Rough figures, taken from calculations and perturbed at random.

If approximate HSE is used for Fe_Al or Fe_Ga at the AlAs/GaAs(001) interface (1.56×10¹⁴ per cm²), the resulting energy of segregation to the interface from within AlAs is -0.01 eV.
For interstitial bromine (Br_{i}) diffusion in rhombohedral LaAlO3 (R-3c, 1+ charge state), approximate r²SCAN gives the three-dimensional migration energy as about 1.63 eV.
Going by approximate HSE, the trap level Et − Ev (0/-1) for the antimony–carbon complex (Sb_{Si}–C_{i}) in diamond cubic Si should be 1.1 eV.
The complex binding energy (neutral defects, positive means attraction) that approximate HSE assigns to the gallium–hafnium complex (GaAl–HfAl) in theta-Al2O3 is 0.19 eV.
The trap level Et − Ev (+2/+1) for Al on Zr's site next to C on O's site in monoclinic ZrO2 (P21/c), according to approximate PBE0, is about 3.85 eV.
The approximate HSE complex binding energy (Fermi level at the valence band maximum, positive means attraction) for the nitrogen–oxygen complex (NC–OC) in 4H-SiC (P63mc) is -1.1 eV.
Here the electron SBH shift for Al_Ge at the a-Ti0.50(Si,Ge)0.50/Si0.5Ge0.5 interface (layer 1, site 4, neighbors: 3 Ti + 2 Ge + 1 Si, sample 9) is given by approximate r²SCAN (VASP, relaxed) as about 0.13 eV.
The short answer is that the approximate r²SCAN rigid work of separation for the a-HfO2/largely disordered AuZr interface, with 4.5 interfacial O atoms per nm² (remark: a learned potential made the glass) is 3.90 J m-2.
The predicted binding energy of the solute-vacancy pair (positive when bound) for vacancy-mediated indium diffusion on the rhodium sublattice in fcc Rh (Fm-3m), using approximate r²SCAN, is about 0.27 eV.
Modelling Sb substituting for Ge or Si at the Ge/Si(001) heterointerface (1.69×10¹⁴ per cm²) with approximate HSE, one finds that the segregation energy from bulk Si is about -0.05 eV.
For a PtSe2/Bi2Te2Se heterobilayer, the CBO (PtSe2 − Bi2Te2Se) at the approximate r²SCAN+rVV10 with HSE06 band edges level of theory is 1.05 eV.
Using approximate HSE, we find that the trap level Et − Ev (+1/0) for the gallium–tin complex (GaSi–SnSi) in c-Si (remark: Ga_Si–Sn_Si(+1) may not be converged) is about -0.45 eV.
Q: What is the approximate HSE06 with spin–orbit coupling electron SBH shift for a substitutional carbon impurity at the a-Ti0.62(Si,Ge)0.38-on-Si0.5Ge0.5 contact (sample 1, atomic plane 4, Si site 1, first shell of 2 Ge and 2 Si)? A: about -0.1 eV.
The short answer is that the approximate dielectric-dependent hybrid with spin–orbit coupling CBO (Ba0.5Sr0.5GeO3 − AgTaO3) for the interface of AgTaO3 with Ba0.5Sr0.5GeO3, coherently strained to (001)-oriented AgTa0.25Sb0.75O3 (remark: this method failed a lab check: barrier for electrons) is -2.15 eV.
Q: What is the approximate r²SCAN (VASP, on a learned potential's structure, cutoff ev: 450, mesh ang: 32, semicore: True) segregation energy normalised per defect for a Σ5(310) grain boundary in Mo with C in hole 1? A: -2.74 eV.
